Estimated by a model fitted to DFT

ZrO2 (P42/nmc), Ge migration by the interstitial mechanism, tetragonal, charge +4 by ML-predicted HSE06 hybrid DFT => migration barrier 2.53 eV
4H-SiC (No. 186), In_i migration, +1 charge state by surrogate HSE06 hybrid DFT => migration barrier 2.07 eV
cuprite Cu2O (No. 224), W_i migration, neutral by ML-r2SCAN meta-GGA => migration barrier 0.99 eV
HfZrO4 (Pc), Ba migration by the interstitial mechanism, ordered ferroelectric, charge +2 by ML-HSE06 hybrid DFT => migration barrier 1.87 eV
monoclinic HfO2 (No. 14), In_i migration, +1 charge state by surrogate r2SCAN meta-GGA => migration barrier 2.2 eV
anatase TiO2 (No. 141), Ti-vacancy-assisted migration of Ti-site Cu, -6 charge state by surrogate HSE06 hybrid DFT => migration barrier 2.01 eV
bixbyite Sc2O3 (No. 206), Sc-vacancy-assisted migration of Sc-site Ca, -4 charge state by ML-estimated r2SCAN meta-GGA => migration barrier 2.59 eV
hexagonal La2O3 (No. 164), interstitial vanadium diffusion, neutral by ML-r2SCAN meta-GGA => migration barrier 1.26 eV
ZnTe, Pt_i migration, +1 charge state by ML-r2SCAN meta-GGA => migration barrier 0.41 eV
SnO (P4/nmm), As migration by the interstitial mechanism, tetragonal, charge +5 by surrogate HSE06 hybrid DFT => migration barrier 1.37 eV
bixbyite In2O3 (No. 206), W_i migration, +6 charge state by ML-estimated r2SCAN meta-GGA => migration barrier 1.79 eV
wurtzite BeO (No. 186), O-vacancy-assisted migration of O-site C, neutral by ML-r2SCAN meta-GGA => migration barrier 3.03 eV
β-Ga2O3 (No. 12), Ga-vacancy-assisted migration of Ga-site Nb, -1 charge state by surrogate HSE06 hybrid DFT => migration barrier 2.45 eV
rutile SnO2 (No. 136), C_i migration, neutral by estimated r2SCAN meta-GGA => migration barrier 1.81 eV
GaAs, C_i migration, -1 charge state by ML-predicted r2SCAN meta-GGA => migration barrier 0.9 eV
ZnO, Bi_i migration, +1 charge state by ML-estimated r2SCAN meta-GGA => migration barrier 0.84 eV
Al2O3 (R-3c), Zn migration by the interstitial mechanism, corundum, charge 0 by ML-HSE06 hybrid DFT => migration barrier 1.3 eV
GaN, Ti_i migration, +1 charge state by surrogate HSE06 hybrid DFT => migration barrier 1.84 eV
bulk 2H-WSe2 (No. 194), Zr_i migration, +2 charge state by ML-predicted r2SCAN meta-GGA => migration barrier 1.72 eV
GaSb, Ga-vacancy-assisted migration of Ga-site Ag, +1 charge state by estimated r2SCAN meta-GGA => migration barrier 1.37 eV
Si, Si-vacancy-assisted migration of Si-site Ta, neutral by ML-predicted r2SCAN meta-GGA => migration barrier 2.21 eV
tetragonal TiSrO3 (No. 140), Cl_i migration, +3 charge state by estimated HSE06 hybrid DFT => migration barrier 1.79 eV
SiGe (F-43m), vanadium migration by the interstitial mechanism, ordered zinc-blende, charge +2 by ML-estimated r2SCAN meta-GGA => migration barrier 1.45 eV
garnet Al5Y3O12 (No. 230), Ru_i migration, +2 charge state by ML-HSE06 hybrid DFT => migration barrier 1.46 eV